Estimated by a model fitted to DFT

With estimated r2SCAN+rVV10, we obtain for Pt(001) on BN(0001) (layered boron nitride structure) (remark: this method failed its lab check) a work of separation of 0.49 J m-2.

With estimated r2SCAN+rVV10, we obtain for TbHg(111) (Pm-3m) grown on Ru(10-10) (P63/mmc) a work of separation of 3.73 J m-2.

Calculations on LiPd(0001) (P-6m2) grown on Ru(10-10) (P63/mmc) with estimated r2SCAN+rVV10 yield a work of separation of 3.59 J m-2.

Calculations on Ir4Si5(001) (P21/m) grown on TiN(100) (Fm-3m) with estimated r2SCAN+rVV10 yield a work of separation of 2.13 J m-2.